# A fitted model's guesses for real and hypothetical materials (not first-principles results)

film of AuAl2 on ZnS(001)
functional: ML-DFT (r2SCAN)
interface energy: 0.67 J/m²

Fe3Br5 (C2/c, no. 15), neutral missing Br atom, Br-rich regime
functional: ML-DFT (r2SCAN)
formation energy: 3.02 eV

Al2SbAs (I-42d, no. 122), Ni at the Al position, growth conditions most conducive to defect formation
functional: ML-r2SCAN+rVV10 with HSE06 band edges
remark: further charges may be stable
formation energy with Fermi level in mid gap: 2.14 eV

W2NiCl10 (2L)
functional: ML-r2SCAN+rVV10
remark: this method failed a lab check
work of separation: 0.218 J/m²

CuSi2Ni (P4/mmm, no. 123)
functional: ML-DFT (PBEsol)
resistivity at 300 K: 9.0 μΩ cm

La3Se2 (R-3m, no. 166)
functional: ML-r2SCAN+rVV10
formation energy: -1.79 eV/atom

TiFeSbO6 (P-31c, no. 163), T/K = 300
functional: ML-DFT (r2SCAN)
isotopically pure lattice thermal conductivity: 7.7 W/(m K)

Rb3LiMo2O8 (P-3m1)
functional: ML-DFT (r2SCAN)
hole mass: 7.5 m_e

junction between β-Al0.5In0.25Ga1.25O3 and β-In0.5Al0.5GaO3, strained to β-AlGaO3 (−201)
functional: an ML model of a dielectric-dependent hybrid + SOC
remark: this method failed a lab check
electron barrier from the first layer into the second: -0.22 eV

GaCa2BaO4 (I4/mcm, no. 140)
functional: ML-DFT (r2SCAN)
bulk modulus: 97 GPa

CuInGe4 (F222)
functional: ML-DFT (r2SCAN)
formation energy: 0.13 eV/atom

Hf2Pd2InTa (I-42d), (100) surface, from the bulk band edges
functional: ML-DFT (r2SCAN)
ionization potential: 4.41 eV

ML MoSi2N4 contacted by NbN(100)
functional: ML-r2SCAN+rVV10 with HSE06 band edges
remark: this method failed a lab check
electron barrier: -0.15 eV

glassy Zn0.59Sn0.33W0.08O1.49
functional: ML-r2SCAN+rVV10
remark: a learned potential made the glass
density: 6.27 g/cm³

junction between InSb0.0625As0.9375 and Al0.1875Ga0.8125As, strained to InAs (001)
functional: ML-HSE06 + SOC
remark: this method failed a lab check
electron barrier from the first layer into the second: 0.37 eV

HfK4Se4 (P42/nmc, no. 137)
functional: ML-r2SCAN+rVV10
hole mass: 5.0 m_e